Machine-learning estimates, not calculations

Cmcm VB(010)/Pnnm CrB4(100) stack; surrogate r2SCAN+rVV10; W_sep: 6.13 J m-2
P63/mmc La(0001) on P-3m1 CaCd2As2(0001); surrogate r2SCAN+rVV10 (remark: this method failed a lab check: work of separation); W_sep: 1.82 J m-2
Pm-3m SrHg(111)/Fm-3m YH2(111) stack; surrogate r2SCAN+rVV10; W_sep: 1.01 J m-2
Fm-3m DyH2(111)/Pm-3m YMg(110) stack; surrogate r2SCAN+rVV10; W_sep: 1.47 J m-2